These calculated values have been blurred a little, so none is exact

approximate HSE06 run on monoclinic HfO2 [P21/c], Sn replacing a Hf atom beside a Sc_Hf substitution finished: transition level above valence band (-1/-3) = 5.04 eV